Surrogate-model predictions for possibly hypothetical materials (not simulated directly):

compound  space group  functional  mean sound velocity v_m [km s⁻¹]
SbTe2  I4/mmm  ML-r²SCAN+rVV10  1.56
PdScV6  Pm-3  ML-r²SCAN  3.61
Co2La2PdSi  Immm  ML-r²SCAN  2.05
As3La2Mn3Rh  Amm2  ML-r²SCAN  2.84
Np10H19C5N5O2  P-42m  ML-r²SCAN+rVV10  2.36
Cu3Ge4MgY2  P-4m2  ML-r²SCAN  2.98
AgInLa4  P-1  ML-r²SCAN  1.69
HfRu21SnTi16V7  Pmmm  ML-r²SCAN+rVV10  3.94
BLa2Pd6Sn  R-3m  ML-r²SCAN  2.03
AlB2CoO6  R-3  ML-r²SCAN+U  6.66
O2SY2  P63/mmc  ML-r²SCAN  4.16
GaGe4NpSnW  P-3  ML-r²SCAN  2.76
PbBiCuTe3  P21/m  ML-r²SCAN+rVV10  1.63
Sc3CuPt2ZnIn2  Amm2  ML-r²SCAN  2.55
CH3O7GdS  Cm  ML-r²SCAN+rVV10  2.88
Au4GaPd  P4/mcc  ML-r²SCAN  1.39
La8Bi3Te4S  R-3m  ML-r²SCAN+rVV10  2.36
AlIr5V4  P4/mmm  ML-r²SCAN  3.49
V2O3(OH)2  C2/m  ML-r²SCAN+U+rVV10  3.60
Mg2LaInSe4  P-1  ML-r²SCAN+rVV10  2.31
Mn2Pt8Zn  C2/m  ML-r²SCAN  2.26
Ba3O9Sb2Zn  P-3m1  ML-r²SCAN  3.70
Ca3Po12Se6Sr6V4Y3  P2/m  ML-r²SCAN+rVV10  2.21
Al9Au12Ca6Mg3Sn3Yb  P-4m2  ML-r²SCAN  2.11
C9Co4Sc6Y2  C2/m  ML-r²SCAN  4.21
MoO6SbSc2  Pcca  ML-r²SCAN+U  3.73
Sr12Nd6Ge6PdRh2  C2/m  ML-r²SCAN  2.23
HfMg2Ta  Cmmm  ML-r²SCAN  2.48
Mn15Nb4ScTa12Zr14  I-4c2  ML-r²SCAN  2.83
Ca2O4Ru  I4/mmm  ML-r²SCAN  4.49
BeN4STe2  P2/c  ML-r²SCAN  2.87
NiPd6SiSr2  R-3m  ML-r²SCAN  2.33